# Neural-network predictions for real and hypothetical materials (not calculations)

crystal	theory	remark	unrelaxed work of separation [J/m²]
crystalline AlTc/ZrO2 interface	ML-r2SCAN	a learned potential made the glass	2.59